The following values are all machine-learning estimates of the named functional's results, rather than calculations or measurements. Some random noise has been added.

For reference, the ML-r2SCAN relaxed work of adhesion for the interface between Cu(111) and SnO2(101) (rutile structure) containing S at an areal density of 8.6 nm^-2 (remark: not checked against measurements) is 0.4 J/m2.
ML-r2SCAN work of separation (relaxed separated slabs minus the joined interface, per unit area, with the impurity on its preferred side) for an interface holding 8.2 atoms of H per square nanometre between Sn(100) and Ti-ended 211 MAX-type Ti2GaC(0001) (remark: not checked against measurements): 1.16 J/m2.
The ML-HSE06 pair binding energy (energy of the isolated neutral defects minus that of the neutral pair) for the product of an extra vanadium atom between lattice sites falling into a vacancy left by a missing Si atom in SiGe, ordered as zinc blende (the real alloy is random) is 2.78 eV.
For Sr occupying one Ge site as a nearest neighbour of W substituting for Si in SiGe (remark: all defects neutral), the defect-defect binding energy expected from ML-HSE06 is 2.6 eV.
ML-r2SCAN+rVV10 work of separation for a layer of Rh(111) on a substrate of β-YF3-type YF3(010) with C at a dose of 1.1e15 cm^-2 sandwiched between them (remark: this method failed a lab check: a work of adhesion's change between two substrates): 0.2 J/m2.
We consider Al on a host lattice site where ZrMo2 (relaxed from COD 1522745) meets Ge(111) (remark: an idealized interface), for which the ML-r2SCAN bulk-to-interface transfer energy (dopant energy at the best interface site minus that in the semiconductor) is about -1.3 eV.
For the interface between Ag(111) and rock salt-type ZrN(001) containing 1.9e14 atoms/cm² of C (remark: this method has passed no lab check, and failed one on pairs that react), the film-substrate work of separation (including relaxation, with the impurity remaining on the surface where it is more stable) expected from ML-r2SCAN+rVV10 is about 1.8 J/m2.
Density functional theory with ML-r2SCAN+rVV10 puts the relaxed work of separation (impurity left on the energetically preferred surface) for the Co(0001)/ZrO2(001) (tetragonal zirconia structure) stack with C impurities at 1.2e15 cm⁻² between the layers (remark: this method failed a lab check: a work of adhesion's change between two substrates) at 0.7 J/m².
In the ML-HSE06 description of a vacancy decorated with one Se and one Be on adjacent substitutional sites in Ge (Fd-3m), the overall cluster binding energy (all species neutral, positive when more stable than the fully separated parts) is 3.2 eV.
Note on a defect pair in ZrO2 with the Ni interstitial next to the V_Zr defect: binding energy (cost of moving the two defects far apart, all species neutral) with ML-HSE06 is 7.2 eV.
Q: What is the ML-r2SCAN segregation energy per dopant atom for one P atom in place of a host Ge atom at the junction of PtGa2 and Ge(111) (remark: an idealized interface)? A: -1.4 eV.
In the ML-HSE06 description of SiGe (F-43m) with an interstitial Na atom sitting right next to a single Ag atom replacing Ge (remark: all defects neutral), the defect-pair binding energy is 1.6 eV.
The short answer is that the ML-HSE06 neutral-pair binding energy for a substitutional Cd atom and Fe occupying one Si site side by side in Si (Fd-3m) is 0.6 eV.
Q: What is the ML-r2SCAN interfacial dopant segregation energy for an extra Ag atom between lattice sites placed at the amorphous Si0.7Ge0.3O2-on-Si(001) interface (remark: an idealized interface; a learned potential made the glass)? A: -2.6 eV.
